Estimates for ideal, clean interfaces

At the surrogate r²SCAN+rVV10 level, Ta2B(101) on Pt3Si(10-1) shows a work of separation of 5.5 J/m². At the surrogate r²SCAN+rVV10 level, Pd3Sn(110) on SiGe(110) (remark: this method failed a lab check: work of separation) shows a work of separation of 3.1 J/m². According to surrogate r²SCAN+rVV10, LuPd(111) on BaWO4(001) (remark: this method failed a lab check: work of separation) has a work of separation of 1.2 J/m². According to surrogate r²SCAN+rVV10, P4/nmm ThOTe(001) on P63/mmc LaSeF(10-10) has a work of separation of 0.7 J/m².